Estimates from a network trained on simulations for possibly hypothetical materials:

ML-r2SCAN meta-GGA gives a neutral Va<sub>O</sub> center in monoclinic TmAl<sub>3</sub>O<sub>6</sub> (#15) (O-rich) a formation energy of 6.68 eV.

ML-r2SCAN meta-GGA predicts that a neutral C vacancy in Hf3C2 (Pnma) (C-rich) has a formation energy of 2.73 eV.

ML-HSE06 hybrid DFT predicts that orthorhombic CdInHgAsS<sub>6</sub> (#47) has an electronic permittivity of 6.11.

ML-r2SCAN meta-GGA predicts that monoclinic NaAl<sub>2</sub>NbN<sub>4</sub> (#4) has a bulk modulus of 140 GPa.

ML-r²SCAN+U and HSE06 gives orthorhombic RhAsO<sub>4</sub> (#62) a static dielectric constant of 8.0.

ML-r²SCAN+rVV10 predicts that cubic AgTe<sub>3</sub> (#229) has a predicted band gap of 0.00 eV.

ML-r2SCAN meta-GGA predicts that the (10-10) surface of Sc3N2S (P-3m1) has a surface energy of 1.63 J/m².

ML-r²SCAN+D3 gives amorphous Ge54Te46 (remark: a learned potential made the glass) a formation energy of 0.06 eV/atom.

ML-r2SCAN meta-GGA gives Sr3In8Ge3 (Immm) a plasma frequency of 3.93 eV.

ML-r²SCAN and r²SCAN+rVV10 gives monoclinic KLiZrSe<sub>3</sub> (#11) a static dielectric constant of 16.4.

ML-r2SCAN meta-GGA gives orthorhombic Hf<sub>7</sub>Ta<sub>3</sub>Pd<sub>9</sub>Au (#64) a bulk modulus of 178 GPa.

ML-r2SCAN meta-GGA predicts that Ru2Si on BeTe(001) has an interface energy of 1.36 J/m².

ML-r²SCAN+rVV10 predicts that a-Hf<sub>18.7</sub>Si<sub>11.2</sub>P<sub>3</sub>O<sub>67.2</sub> (remark: a learned potential made the glass) has a density of 6.07 g/cm³.

ML-r²SCAN+rVV10 gives As and Mn on each other's sites in CrMn2As4 (C2/m) (charge: 0) an energy to exchange two nearby atoms of 2.51 eV.

ML-r2SCAN meta-GGA gives Sc2Ni2PdPtAl2 (P-4m2) a shear modulus of 43.1 GPa.

ML-r2SCAN meta-GGA predicts that YGa2AlO6 (Pc) has an electron effective mass of 0.39 electron masses.

ML-r2SCAN meta-GGA predicts that the (010) orthorhombic BaBiO<sub>2</sub>I surface (#63) has an ionization energy of 6.29 eV.

ML-r2SCAN meta-GGA predicts that the (011) orthorhombic Sc<sub>2</sub>ZrC<sub>2</sub> surface (#71) has a work function of 3.01 eV.

ML-r2SCAN meta-GGA gives the (001) triclinic Ag<sub>13</sub>Au<sub>2</sub> surface (#2) a surface energy of 0.94 J/m².

an ML model of a learned potential gives a-Al<sub>18.3</sub>Si<sub>10.8</sub>Y<sub>5.6</sub>Ti<sub>2.6</sub>O<sub>62.7</sub> a density of 3.10 g/cm³.

ML-r²SCAN+rVV10 predicts that Nb11P6S3N5 (Pmmm) has a predicted band gap of 0.00 eV.

ML-r²SCAN with HSE06 band edges gives In on Ba's site in Ba4In2O7 (Cmcm) (remark: further charges may be stable) a transition level above valence band (0/-1) of 2.33 eV.

ML-r²SCAN with HSE06 band edges gives F vacancy in RaZnGaF7 (P21/c) (in the growth that favours it most) (remark: further charges may be stable) a formation energy with Fermi level in mid gap of -0.07 eV.

ML-HSE06 hybrid DFT gives orthorhombic Hg<sub>2</sub>CdSe<sub>2</sub>S (#60) a predicted band gap of 1.35 eV.